At the ML-r²SCAN+U+rVV10 and HSE06 level, MgCs2Br4 (Pnma) shows an ε(0) of 6.6. According to ML-r²SCAN+rVV10 with HSE06 band edges, Ag(001) on top of SrSnO3(001) has a φ_Bn of 0.44 eV. According to ML-DFT-r2SCAN, the (010) surface of FeRe2SiNi2O12 (Fdd2) has an ionization potential of 5.49 eV. At the ML-DFT-HSE06 level, the LiSbGa6 (110) surface (Cmce) (from the bulk band edges) shows an ionization potential of 4.47 eV. At the ML-r²SCAN+rVV10 with HSE06 band edges level, cubic ZnS(110) covered by BeTe(110) shows a valence band offset E_v(BeTe) − E_v(ZnS) of 1.53 eV. At the ML-DFT-r2SCAN level, the dilute limit of Bi doping in body-centered cubic tantalum metal shows a ΔH_sol (elemental solute reference) of 0.73 eV. According to ML-r²SCAN+D4, the (211) surface of SiF4 (I-43m) has a specific surface energy of 0.11 J/m2. According to ML-DFT-r2SCAN, the InGaAs2(001)/ScSb interface has an energy per unit interface area of 0.07 J/m2. At the ML-r²SCAN+rVV10 level, Ag(111) on top of Ti-terminated TiB2(0001) (remark: this method failed a lab check) shows an interfacial work of separation of 3.38 J/m2. At the ML-r²SCAN+U and HSE06 level, CoNaAs2O7 (P1) shows an optical permittivity ε_opt of 3.59. At the ML-DFT-HSE06 level, the (001) surface plane of bismuth pyrotitanate (Bi2Ti2O7) (P21) (from the bulk band edges) shows an ionization potential of 6.47 eV. At the ML-r²SCAN+rVV10 level, SnS2(0001) on BaAu2P4(011) (remark: this method failed a lab check) shows an interfacial work of separation of 0.40 J/m2. According to ML-r²SCAN+U, FeWO3 (R32) has an E_f of -1.71 eV atom⁻¹. According to ML-r²SCAN with HSE06 band edges, HfGe on H-terminated diamond(110) (remark: this method failed a lab check) has a φ_Bn of 4.84 eV. At the ML-DFT-r2SCAN level, Pt6MnLa (C2/m) shows an E_f of -0.68 eV atom⁻¹. According to ML-DFT-r2SCAN, Sn5GaIn8 (I-4) has a compression modulus of 43.3 GPa. At the ML-r²SCAN+rVV10 level, Ca(001) on top of MgB2(10−11) (remark: this method failed a lab check) shows an interfacial work of separation of 1.65 J/m2. According to ML-r²SCAN+rVV10, CaK3Cs3Br8 (R-3m) has an average electron effective mass of 0.42 m_e. At the ML-DFT-r2SCAN level, the (001) surface of Zr5Ru4Ag (P4/mmm) shows a fluorine adsorption energy calculated with the r²SCAN functional of -2.27 eV. At the ML-DFT-r2SCAN level, the crystalline V3TaN4/amorphous HfO2 interface (remark: a learned potential made the glass; this method failed a lab check) shows an effective workfunction Φ_eff of 3.81 eV. At the ML-r²SCAN+rVV10 level, C19H11BrN2O3 (P-1) shows an average electron effective mass of 7.4 m_e. At the ML-DFT-r2SCAN level, the SnRh2LaGe (100) surface (P4/nmm) shows a specific surface energy of 1.18 J/m2. According to ML-DFT-HSE06, BaRa2TeO6 (Fm-3m) has a predicted VBM–CBM gap of 5.01 eV. According to ML-DFT-r2SCAN, Ga6Ca5Sr (Cmmm) has an unscreened plasma frequency of 5.42 eV. According to an ML model of a dielectric-dependent hybrid with spin–orbit coupling, an YInO3/BaTiO3 heterostructure on a (001) Ba0.5Pb0.5TiO3 substrate (remark: this method failed a lab check) has a valence band offset E_v(YInO3) − E_v(BaTiO3) of -0.18 eV. At the ML-DFT-r2SCAN level, the ScInO2 (01-15) surface (R-3m) (from the bulk band edges) shows an ionization potential of 4.02 eV. According to ML-DFT-r2SCAN, crystalline Ta3NbC4 on amorphous HfSiO4 (remark: a learned potential made the glass; this method failed a lab check) has an effective workfunction Φ_eff of 4.32 eV. At the ML-DFT-r2SCAN level, VUCsN6 (P21/c) shows a hole effective mass m_p* of 5.6 m_e. At the ML-r²SCAN with HSE06 band edges level, the GaAs(001)/MoIr3 interface (remark: this method failed a lab check) shows a φ_Bn of 0.62 eV. According to ML-DFT-r2SCAN, the dilute limit of Ga doping in titanium (Ti) (P63/mmc) has a ΔH_sol (elemental solute reference) of -1.15 eV. According to ML-r²SCAN+rVV10, amorphous Ta46Bi43Ti11 oxide (remark: a learned potential made the glass) has a mass density of 7.95 g/cc.